According to ML-r²SCAN with HSE06 band edges, a V₄As₃/diamond(001) Schottky contact (remark: this method failed a lab check) has an n-type Schottky barrier of 4.01 eV.
At the ML-r²SCAN with HSE06 band edges level, a Hf₃Ge₂/InAlAs₂(001) Schottky contact (remark: this method failed a lab check) shows an n-type Schottky barrier of 0.59 eV.
According to ML-r²SCAN with HSE06 band edges, an ErSb/O-terminated diamond(111) Schottky contact (remark: this method failed a lab check; 4f levels left out) has an n-type Schottky barrier of 3.87 eV.
At the ML-r²SCAN with HSE06 band edges level, a ZrB₂/β-Ga₂O₃(100) Schottky contact (remark: this method failed a lab check) shows an n-type Schottky barrier of 0.24 eV.
At the ML-r²SCAN with HSE06 band edges level, a ZrNi₂Si₂/SiGe(001) Schottky contact (remark: this method failed a lab check) shows an n-type Schottky barrier of 0.70 eV.
At the ML-r²SCAN with HSE06 band edges level, a RhSn/β-Ga₂O₃(2̄01) Schottky contact (remark: this method failed a lab check) shows an n-type Schottky barrier of 0.71 eV.
According to ML-r²SCAN with HSE06 band edges, a Nb₃Te/GaN(0001) Schottky contact (remark: this method failed a lab check) has an n-type Schottky barrier of 0.64 eV.
According to ML-r²SCAN with HSE06 band edges, a Mo₅Si₃/InAlAs₂(110) Schottky contact (remark: this method failed a lab check) has an n-type Schottky barrier of 0.44 eV.
According to ML-r²SCAN with HSE06 band edges, a HfIr₃/Si(110) Schottky contact (remark: this method failed a lab check) has an n-type Schottky barrier of 0.55 eV.
At the ML-r²SCAN with HSE06 band edges level, a La₂Ni₃/GaAs(001) Schottky contact (remark: this method failed a lab check) shows an n-type Schottky barrier of 0.31 eV.
According to ML-r²SCAN with HSE06 band edges, a Mo₂N/β-Ga₂O₃(100) Schottky contact (remark: this method failed a lab check) has an n-type Schottky barrier of 0.45 eV.
According to ML-r²SCAN with HSE06 band edges, TiGe2 on c-BN(110) (remark: this method failed a lab check) has an n-type Schottky barrier of 2.93 eV.
At the ML-r²SCAN with HSE06 band edges level, a TaIr/AlGaN₂(0001̄) Schottky contact (remark: this method failed a lab check) shows an n-type Schottky barrier of 1.67 eV.
According to ML-r²SCAN with HSE06 band edges, a ZrBi/GaN(0001) Schottky contact (remark: this method failed a lab check) has an n-type Schottky barrier of 0.55 eV.
At the ML-r²SCAN with HSE06 band edges level, a Ti₂AlC/β-Ga₂O₃(100) Schottky contact (remark: this method failed a lab check) shows an n-type Schottky barrier of -0.01 eV.
At the ML-r²SCAN with HSE06 band edges level, a VB₂/Si(001) Schottky contact, with segregated In (remark: this method failed a lab check) shows an n-type Schottky barrier of 0.53 eV.
According to ML-r²SCAN with HSE06 band edges, La2Sn5 on GaN(10-10) (remark: this method failed a lab check) has an n-type Schottky barrier of 0.99 eV.
According to ML-r²SCAN with HSE06 band edges, a NbCr₂/Cd₂SeTe(001) Schottky contact (remark: this method failed a lab check) has an n-type Schottky barrier of 0.04 eV.
According to ML-r²SCAN with HSE06 band edges, a MgPd/β-Ga₂O₃(100) Schottky contact (remark: this method failed a lab check) has an n-type Schottky barrier of 0.15 eV.
According to ML-r²SCAN with HSE06 band edges, a Fe₃Ge/GaP(001) Schottky contact (remark: this method failed a lab check) has an n-type Schottky barrier of 1.12 eV.
At the ML-r²SCAN with HSE06 band edges level, a VGe₂/SiGe(001) Schottky contact (remark: this method failed a lab check) shows an n-type Schottky barrier of 0.72 eV.
According to ML-r²SCAN with HSE06 band edges, a TiAl/Si(110) Schottky contact (remark: this method failed a lab check) has an n-type Schottky barrier of 0.31 eV.
According to ML-r²SCAN with HSE06 band edges, a V₂Ga₅/Si(110) Schottky contact (remark: this method failed a lab check) has an n-type Schottky barrier of 0.53 eV.
According to ML-r²SCAN with HSE06 band edges, V3Rh on Si(001), with segregated P (remark: this method failed a lab check) has an n-type Schottky barrier of 0.53 eV.